Estimates, from a fitted model

Columns: ML-estimated E_g [eV]; ML-estimated Debye temperature θ_D [K]
SnZr0.6Ti0.4Se3 0.79, 196
Ba0.05Pb0.95Te0.5Se0.35S0.15 0.38, 170
Cs2ReBr6 2.07, 114
Ho3GaTiS7 1.23, 292
Al0.76In0.24P (#216) 2.40, 442
Na0.95Ag0.05Nb2PS10 1.69, 236
Hg3V2S8 1.74, 178
DyLaS3 2.22, 283
Na3Nb9Bi4O30 3.17, 398
Al5Te3As3 (#25) 1.80, 269
Tl2GeSe3 1.40, 126
BaYAgS3 2.61, 263
Sr2ZnSi2S6Te 3.19, 278
Pnma Eu2MnTe3 1.56, 176
EuGa4Fe3O12 2.18, 542
KYSe2 3.27, 256
GdCo4B3O10 3.44, 508
Ge0.3Si0.7C 2.85, 952
TlIO2F2 3.98, 151
Ca0.4Ba0.6Be2P2 1.20, 468
PdS1.77O0.15 0.97, 243
Rb2Cu(CO3)2 2.98, 260
TbBr0.3Cl0.7O 5.44, 282
Na3PS3 3.47, 278
Ga0.42Sb1.58Se0.3 0.58, 210
V0.06Ta0.94Cl2O 1.35, 218
Li0.6Si1.98Ni0.02As2 1.61, 340
P212121 Cs2CaSn3Se8 1.95, 147
MnSnOCl 2.24, 224
Rb1.4K0.6TcF6 3.26, 240
Na4Si2S5 3.71, 305
SrMgZnN2 2.17, 465